Task: estimate the ML-r2SCAN+rVV10 with HSE06 band edges result for TiAl(101) deposited on GaN(10−10).
Answer: n-type Schottky barrier height 0.93 eV

Q: What does ML-r2SCAN+rVV10 with HSE06 band edges give for Pb(001) on CaF2(110) (fluorite structure)?
A: The n-type Schottky barrier height is 4.46 eV.

Task: estimate the ML-r2SCAN+rVV10 with HSE06 band edges result for Sn(100) deposited on InTaO4(010).
Answer: n-type Schottky barrier height 1.79 eV

Task: estimate the ML-r2SCAN+rVV10 with HSE06 band edges result for Pb(001) deposited on MgO(001).
Answer: n-type Schottky barrier height 3.88 eV

Task: estimate the ML-r2SCAN+rVV10 with HSE06 band edges result for Cr(110) deposited on MgO(110).
Answer: n-type Schottky barrier height 2.53 eV

Q: What does ML-r2SCAN+rVV10 with HSE06 band edges give for Sn(100) on In2O3(11−20) (corundum structure)?
A: The n-type Schottky barrier height is -0.65 eV.

Q: What does ML-r2SCAN+rVV10 with HSE06 band edges give for Pb(111) deposited on LiTaO3(10−10)?
A: The n-type Schottky barrier height is 1.11 eV.

Task: estimate the ML-r2SCAN+rVV10 with HSE06 band edges result for Cu(111) on V2O5(001) (shcherbinaite structure).
Answer: n-type Schottky barrier height 0.49 eV

Task: estimate the ML-r2SCAN+rVV10 with HSE06 band edges result for CuPd(110) on SiC(110) (zinc blende structure).
Answer: n-type Schottky barrier height 0.79 eV

Q: What does ML-r2SCAN+rVV10 with HSE06 band edges give for Rh(111) deposited on TiO2-terminated BaTiO3(001)?
A: The n-type Schottky barrier height is 0.33 eV.

Task: estimate the ML-r2SCAN+rVV10 with HSE06 band edges result for W(110) deposited on YAlO3(100).
Answer: n-type Schottky barrier height 2.98 eV

Q: What does ML-r2SCAN+rVV10 with HSE06 band edges give for Ta(110) deposited on BeO(10−10)?
A: The n-type Schottky barrier height is 4.89 eV.